{"compound": "SbSi₂As₉Te₃Se₃", "space_group": "R3", "system": "Bᵢ center", "method": "an ML model of the study of a defect (r2SCAN+rVV10, against HSE06's band edges)", "remark": "further charges may be stable", "E_form (mid-gap Fermi level, growth conditions favoring the defect) [eV]": 2.52}